Estimates from a network trained on simulations for materials that may not exist (not simulated directly)

When ordered SiSb₀.₂₅As₁.₇₅ (space group Pmc2₁) is calculated with ML-r2SCAN+rVV10, the incompressibility is 36.7 GPa. We ran ML-r2SCAN+rVV10 on C₁₅H₁₃FN₂S (space group P1̄) and found that its conduction-band effective mass is 6.2 m0. When Al₁₄Cu₇Fe₈Pd₂Te₂ (space group P6̄m2) is calculated with ML-r2SCAN, the elastic shear modulus is 52 GPa. When Be₁₅CrO₁₆ (space group Cm) is calculated with ML-HSE06, on the structure from r2SCAN+U+rVV10, the ε_∞ is 3.04. We ran ML-HSE06 + spin-orbit coupling on Si0.5Ge0.5/Ge on Si0.25Ge0.75(001) (remark: this method failed a lab check) and found that its valence band lineup (Si₀.₅Ge₀.₅ measured from Ge) is -0.42 eV. When CoSb₃ (110) with an InSb (100) overlayer is calculated with ML-r2SCAN+rVV10 with HSE06 band edges, the valence band lineup (InSb measured from CoSb₃) is -0.05 eV. When the (110) surface of La3Pu3O11 (space group Pn-3) is calculated with ML-RPBE, the chlorine adsorption energy calculated with the RPBE functional is -0.80 eV. We ran ML-r2SCAN on OPScTa (space group P6₃mc) and found that its incompressibility is 171 GPa. When amorphous Si50Te44Ti6 oxide is calculated with ML-r2SCAN+rVV10 (remark: a learned potential made the glass), the Young's modulus of elasticity is 55 GPa. When CeRbSeTe (space group I4̄m2) is calculated with ML-r2SCAN and r2SCAN+rVV10, the ε(0) is 11.7. We ran ML-r2SCAN on a neutral vacant magnesium site in AlAu₆Mg₅ (space group Immm) (Mg-rich) and found that its energy of formation is 1.29 eV. We ran ML-r2SCAN on LiMn₄S₈ (space group F4̄3m) and found that its estimated bandgap is 0.00 eV. We ran ML-r2SCAN on the (112̄0) surface plane of ordered Mg₀.₈Cd₀.₂Se (space group P3m1) and found that its adsorption energy E_ads of H at the r2SCAN level is 1.64 eV. We ran ML-r2SCAN with HSE06's shift on amorphous Mn45Ti32La12Al11 oxide (remark: a learned potential made the glass; this method failed a lab check) and found that its estimated Tauc-plot optical bandgap is 3.84 eV. When Ca₂KNaO₁₀Re₂ (space group P4/nmm) is calculated with ML-r2SCAN, the estimated bandgap is 2.32 eV. We ran ML-r2SCAN+rVV10 on dilute-limit Sn incorporation in Bi-II and found that its enthalpy of dissolution of the solute from its elemental form is 0.20 eV. We ran ML-HSE06 on the (103) surface plane of Ni₂O₈Si₃ (space group C2/m) (from the bulk band edges) and found that its ionization potential (IP) is 8.21 eV. When HgCd7S8 (space group F-43m) is calculated with ML-r2SCAN+rVV10, the hole mass is 0.99 m0. When a-Ge–Si–O–N (23.7 at.% Ge, 12.8 at.% Si, 44.4 at.% O and 19 at.% N) is calculated with ML-r2SCAN+rVV10 (remark: a learned potential made the glass), the ΔE_f is -1.63 eV/atom. When BaMg₄O₅ (space group P2₁/m) is calculated with ML-r2SCAN+U, the elastic shear modulus is 57 GPa. When a lead antisite on the scandium site in O₆Pb₂SbSc (space group Imm2) is calculated with ML-HSE06 (remark: further charges may be stable), the (+1/0) defect level above the top of the valence band is 1.14 eV. When the (0001) surface of BaMg2(VO4)2 (space group R-3) (from the bulk band edges) is calculated with ML-HSE06, the ionization potential (IP) is 6.43 eV. We ran ML-r2SCAN+rVV10 with HSE06 band edges on PbZrO₃ (001) covered by FeNi₃ (111) (remark: this method failed a lab check) and found that its E_c − E_F at the interface is 0.99 eV. We ran ML-r2SCAN+rVV10 with HSE06 band edges on P-6m2 WC(10-10) on Pnma BiCuS2(001) (remark: this method failed a lab check) and found that its E_c − E_F at the interface is 0.23 eV.